Neural-network predictions for possibly hypothetical materials (not calculations).

We ran ML-r2SCAN on tetragonal SrNiPdBi2 [I-4m2] and found that its plasma energy is 4.20 eV. When Sc24Al7Fe4Ge [P4/mmm] is calculated with ML-r2SCAN, the estimated bandgap is 0.00 eV. When I4/mmm Na2HgO2(110) on R-3m Bi2Te3(0001), fit 2 is calculated with ML-r2SCAN+rVV10 with HSE06 band edges, the valence band lineup (Na2HgO2 measured from Bi2Te3) is -0.59 eV. When the (331) surface of N6H8AlO4 [C2/c] is calculated with ML-r2SCAN+rVV10, the surface energy per unit area is 0.39 J m⁻². When a-SiAlYON (21.3 at.% Si, 11.6 at.% Al, 5.8 at.% Y, 45.9 at.% O and 15.3 at.% N) is calculated with ML-r2SCAN+rVV10 (remark: a learned potential made the glass), the E_form is -2.65 eV atom⁻¹. We ran ML-r2SCAN on Sc at infinite dilution in hexagonal zirconium (Zr) [P63/mmc] and found that its ΔH_sol (elemental solute reference) is -0.02 eV. We ran ML-r2SCAN with HSE06 band edges on B_O in orthorhombic potassium beryllium phosphate (KBePO4) [Pna21] (remark: further charges may be stable) and found that its (-/0) thermodynamic transition level above the valence band edge is 4.62 eV. We ran ML-r2SCAN+U on the (001) facet of orthorhombic iron(II) metasilicate (FeSiO3) [Pnma] and found that its E_vac − E_VBM is 5.13 eV. When the monoclinic BiSn4Se7(11-1) surface [Cm] is calculated with ML-r2SCAN+rVV10, the workfunction is 4.83 eV. We ran ML-r2SCAN+rVV10 on amorphous silicon titanium aluminum oxide (Si0.73Ti0.18Al0.09O1.955) (remark: a learned potential made the glass) and found that its Young modulus is 66 GPa. We ran ML-r2SCAN+rVV10 on U at infinite dilution in rhombohedral elemental bismuth (Bi) [R-3m] and found that its ΔH_sol (elemental solute reference) is 0.77 eV. We ran ML-r2SCAN on hexagonal Nb5MnSn3 [P63/mcm] and found that its K_0 is 152 GPa. We ran ML-r2SCAN on the Br impurity in Ti at T = 500 K and found that its ΔG_seg at grain boundaries is -0.55 eV. We ran ML-r2SCAN+rVV10 on the (102) facet of tetragonal thallium dilead pentabromide (TlPb2Br5) [I4/mcm] (from the bulk band edges) and found that its E_vac − E_VBM is 6.57 eV. We ran ML-r2SCAN on PbCuScSe2S [Cmcm] and found that its formation energy from the elements is -1.12 eV atom⁻¹. When rhombohedral Ca2BiNbO6 [R3] is calculated with ML-HSE06, the electronic part of the relative permittivity (ε_el) is 4.44. We ran ML-HSE06 on a learned potential's paths on Zr vacancy migration in monoclinic Ba2Zr3O8 [C2/m] (ion charge: 1, path: the easiest) and found that its E_mig is 2.02 eV. When BiOCl monolayer contacted by AuIn2 (111) is calculated with ML-r2SCAN+rVV10 with HSE06 band edges (remark: this method failed a lab check), the Schottky barrier Φ_n is -0.29 eV. We ran ML-r2SCAN on a single Al ↔ Pt site swap in L12 Pt3Al (charge: 0) and found that its E_f (close antisite pair) is 1.54 eV. We ran ML-HSE06+SOC on the InGaSb (18.75% In)/InAlSb (25% In) interface, pseudomorphic on AlSb(110) (remark: this method failed a lab check) and found that its valence band lineup (In0.1875Ga0.8125Sb measured from In0.25Al0.75Sb) is 0.28 eV. When cubic Sr3Mg2Ge4RuRh3 [F-43m] is calculated with ML-r2SCAN, the electrical resistivity at 300 K is 52 μΩ cm. When monoclinic Rb2Cr2US6 [C2/m] is calculated with ML-HSE06, the electronic part of the relative permittivity (ε_el) is 5.27. We ran ML-r2SCAN on a-YSiTiON (25 at.% Y, 11.3 at.% Si, 2.7 at.% Ti, 51.8 at.% O and 9.1 at.% N) (remark: a learned potential made the glass) and found that its E_form is -3.19 eV atom⁻¹. When a-SiYPON (26 at.% Si, 11.8 at.% Y, 2.8 at.% P, 24.3 at.% O and 35 at.% N) is calculated with ML-r2SCAN+rVV10 (remark: a learned potential made the glass), the Young modulus is 146 GPa. When the orthorhombic CrFe5Pt6(041) surface [Cmmm] is calculated with ML-RPBE, the OH adsorption energy (RPBE) is -0.48 eV. When the trigonal ThCu2P2 (0001)/trigonal SnSe2 (0001) heterointerface is calculated with ML-r2SCAN+rVV10 with HSE06 band edges, the valence band lineup (ThCu2P2 measured from SnSe2) is 0.93 eV. We ran ML-r2SCAN with HSE06 band edges on Ge (001) contacted by Mo2N (remark: this method failed a lab check) and found that its Schottky barrier Φ_n is 0.63 eV. When monoclinic Au6Sn2Ge [C2/m] is calculated with ML-r2SCAN, the estimated bandgap is 0.00 eV. When a single Ru ↔ P site swap in orthorhombic RuZnP [Pnma] (charge: 0) is calculated with ML-r2SCAN, the E_f (close antisite pair) is 2.61 eV. When neutral v_O in trigonal Ba2Ta2ZnNiO9 [P-3m1] (O-rich) is calculated with ML-r2SCAN, the defect formation enthalpy ΔH_f is 5.66 eV. We ran ML-r2SCAN on rhombohedral Sc3Zr4TaN8 [R3m] and found that its plasma energy is 5.36 eV. We ran ML-r2SCAN on amorphous Fe70B16Al14 (remark: a learned potential made the glass) and found that its mass density is 6.66 g cm⁻³.